Surrogate-model predictions

compound & method & remark & work of separation [J/m²] \\
\hline
W5Si3-type V$_{5}$Si$_{3}$(101)/cubic NaBr(110) junction & ML-predicted r2SCAN+rVV10 & this method failed a lab check: work of separation & 0.72 \\
cubic KCl(100)/rhombohedral ZnTiO$_{3}$(0001) junction & ML-predicted r2SCAN+rVV10 & - & 0.68 \\
orthorhombic Pt$_{2}$Ge$_{3}$(100)/cubic KHgF$_{3}$(110) junction & ML-predicted r2SCAN+rVV10 & this method failed a lab check: work of separation & 2.02 \\
face-centered cubic Al(111)/rhombohedral ZnPdF$_{6}$(01$\bar{1}$2) junction & ML-predicted r2SCAN+rVV10 & this method failed a lab check: work of separation & 4.37 \\
body-centered cubic Na(110)/tetragonal SrAu$_{2}$O$_{4}$(100) junction & ML-predicted r2SCAN+rVV10 & this method failed a lab check: work of separation & 2.77 \\
interface between Ga(010) and C-terminated W$_{2}$C(110) (ζ-Fe2N structure) & ML-predicted r2SCAN+rVV10 & this method has passed no lab check, and failed one on pairs that react & 2.24 \\
tetragonal AgGaS$_{2}$(110)/orthorhombic Bi$_{2}$SiO$_{5}$(110) junction & ML-predicted r2SCAN+rVV10 & - & 0.88 \\
α-Ti$_{3}$AlC$_{2}$(0001)/monoclinic SrAl$_{4}$O$_{7}$(100) junction & ML-predicted r2SCAN+rVV10 & this method failed a lab check: work of separation & 2.1 \\